- Ba₂BeTe₃ (space group No. 36), (001) face, from the bulk band edges: ML-r²SCAN+rVV10 IP 4.49 eV
- Ag₂ThF₆ (space group No. 71), at 300 K: ML-r2SCAN isotope-pure lattice thermal conductivity (LTC) 1.49 W m⁻¹ K⁻¹
- NH₄SmHP₃O₁₀ (space group No. 28): ML-r2SCAN high-frequency dielectric constant ε_∞ (r2SCAN) 2.60
- Sr2AgInAsPH2 (space group Pmna): ML-r2SCAN electron effective mass 0.263 m0